Estimates for ideal, clean interfaces

{"formula": "Nb2C(201) [Pnma] on a TiN(100) [Fm-3m] substrate", "xc": "ML-r2SCAN+rVV10", "interfacial work of separation [J/m2]": 3.34}
{"formula": "NaInS2(10-14) [R-3m] on a SrO2(001) [I4/mmm] substrate", "xc": "ML-r2SCAN+rVV10", "interfacial work of separation [J/m2]": 0.42}
{"formula": "NbSe2(0001) [P6_3/mmc] on a HfB2(10-11) [P6/mmm] substrate", "xc": "ML-r2SCAN+rVV10", "interfacial work of separation [J/m2]": 1.3}
{"formula": "Pmn21 WTe2(001) on F-43m NiMnSb(100)", "xc": "ML-r2SCAN+rVV10", "interfacial work of separation [J/m2]": 1.07}
{"formula": "Cr(110) [Im-3m] on a Nb3Si2(110) [P4/mbm] substrate", "xc": "ML-r2SCAN+rVV10", "interfacial work of separation [J/m2]": 4.15}
{"formula": "SrSi6N8(110) [Imm2] on a NiPS3(001) [C2/m] substrate", "xc": "ML-r2SCAN+rVV10", "interfacial work of separation [J/m2]": 0.36}
{"formula": "P4mm BaTiO3(100) on P-4m2 Si3Ge(110) [diamond structure (100)]", "xc": "ML-r2SCAN+rVV10", "interfacial work of separation [J/m2]": 1.9}
{"formula": "Im-3m Li(100) on Pnma CaTiO3(010)", "xc": "ML-r2SCAN+rVV10", "remark": "this method failed a lab check: work of separation", "interfacial work of separation [J/m2]": 1.84}
{"formula": "BaTiO3(100) [P4mm] on a Ba2ZrS4(001) [I4/mmm] substrate", "xc": "ML-r2SCAN+rVV10", "interfacial work of separation [J/m2]": 0.7}
{"formula": "Ti3AlN(100) [Pm-3m] on a ZrSiS(001) [P4/nmm] substrate", "xc": "ML-r2SCAN+rVV10", "interfacial work of separation [J/m2]": 2.04}
{"formula": "Sm(0001) [P6_3/mmc] on a MnIr(110) [P4/mmm] substrate", "xc": "ML-r2SCAN+rVV10", "interfacial work of separation [J/m2]": 3.44}
{"formula": "HfSe2(0001) [P-3m1] on a SrTiN2(001) [P4/nmm] substrate", "xc": "ML-r2SCAN+rVV10", "interfacial work of separation [J/m2]": 0.63}